Surrogate-model predictions

[surrogate r2SCAN+rVV10] P4/mmm PdHg(101) on Cmc21 MoP2(010): separation work = 2.06 J/m²
[surrogate r2SCAN+rVV10] NbIr3(110) covered by NiGe(011): separation work = 3.76 J/m²
[surrogate r2SCAN+rVV10] AgAlTe2(110) covered by Ag2F(01-11) (remark: this method failed a lab check: work of separation): separation work = 1.15 J/m²
[surrogate r2SCAN+rVV10] Fe(111) covered by Pt(110): separation work = 5.03 J/m²
[surrogate r2SCAN+rVV10] CoPt(100) covered by FePd(001): separation work = 5.39 J/m²
[surrogate r2SCAN+rVV10] Ba4As2O(110) covered by PdGe(011) (remark: this method failed a lab check: work of separation): separation work = 1.03 J/m²
[surrogate r2SCAN+rVV10] rhombohedral CuAlO2(01-12) covered by BaPbO3(001): separation work = 1.6 J/m²
[surrogate r2SCAN+rVV10] Nb3Se4(10-10) covered by InBi(001): separation work = 0.83 J/m²
[surrogate r2SCAN+rVV10] MgF2(101) covered by XeF2(101): separation work = 0.53 J/m²
[surrogate r2SCAN+rVV10] I222 Ag2BaSnSe4(010) on F-43m GaAs(111)B: separation work = 0.63 J/m²
[surrogate r2SCAN+rVV10] ZrH2(101) covered by ZrN(100): separation work = 1.62 J/m²
[surrogate r2SCAN+rVV10] YSb(100) covered by IrGe4(10-11): separation work = 1.44 J/m²
[surrogate r2SCAN+rVV10] BaGeF6(11-20) covered by MoSi2(101) (remark: this method failed a lab check: work of separation): separation work = 0.71 J/m²
[surrogate r2SCAN+rVV10] film of Ru(0001) on MoC(10−10) (remark: this method has passed no lab check, and failed one on pairs that react): ideal work of separation (W_sep) = 5.41 J/m²
[surrogate r2SCAN+rVV10] RbNdS2(0001) covered by LaZn5(10-10) (remark: this method failed a lab check: work of separation): separation work = 0.38 J/m²
[surrogate r2SCAN+rVV10] P6/mmm AlB2(0001) on F-43m CuI(110) (remark: this method failed a lab check: work of separation): separation work = 0.74 J/m²
[surrogate r2SCAN+rVV10] Ti(0001) on BaO(001) (rock salt structure) (remark: this method failed a lab check: a work of adhesion's change between two substrates): ideal work of separation (W_sep) = 1.63 J/m²
[surrogate r2SCAN+rVV10] Fm-3m PaN(111) on Cmc21 Al4CO4(110) (remark: this method failed a lab check: work of separation): separation work = 1.86 J/m²
[surrogate r2SCAN+rVV10] YScO3(001) covered by Mo(100) (remark: this method failed a lab check: work of separation): separation work = 2.47 J/m²
[surrogate r2SCAN+rVV10] CaZn2P2(10-11) covered by GeF2(011): separation work = 0.49 J/m²
[surrogate r2SCAN+rVV10] β-Co(100) covered by MnPt(101): separation work = 4.15 J/m²
[surrogate r2SCAN+rVV10] LiZnN(110) covered by Nb4O5(100) (remark: this method failed a lab check: work of separation): separation work = 3.72 J/m²
[surrogate r2SCAN+rVV10] NbAs(001) covered by YB2(11-20): separation work = 3.41 J/m²
[surrogate r2SCAN+rVV10] P21/m TiS3(10-1) on I41/a BaAu2O4(112): separation work = 1.77 J/m²